Estimates from a network trained on simulations for materials that may not exist (not first-principles results).

Al8BiP7 (space group F-43m, no. 216), absolute temperature 300 K / ML-r²SCAN+rVV10 / monoisotopic lattice thermal conductivity 33 W m-1 K-1